Estimates, from a fitted model

Columns: ML-estimated band-gap energy [eV]; ML-estimated modulus of compression [GPa]
ZrNa5Sb3: 0.9 25.5
Sb5S2H8: 2.3 10.7
AgNdP2S6: 2.5 38.6
BaSO3 [P21/c, no. 14]: 6.0 50
CsIPbO4: 3.4 22.3
Sr3V2S4O16: 2.7 54
Sr1.4Ba0.6IrO4: 0.31 140
LiCuRbO3: 1.5 38.5
NaAuBr4O12: 2.8 22.0
Sm4S3O4: 2.6 101
ZnCs2B2O5: 5.2 38.2
BiCu2VO6: 1.9 64
EuCd0.8Bi0.2SiSe4 [Ama2, no. 40]: 2.1 39.1
Ga2Se2O9: 4.6 38.8
YCdClO2: 4.1 84
PrSBr: 3.1 45.2
HfAgCsS3: 2.0 36.2
Mg3Tl2S4: 2.8 36.3
LaSiAgS3: 2.8 53
In5Cs9Sb8: 0.9 15.5
K3S6IO10: 4.0 19.9
Cr4AlTe8: 0.17 44.6
K1.94Na0.06Se: 2.1 18.5
Rb0.1Cs0.9Cu2Cl3: 4.2 16.5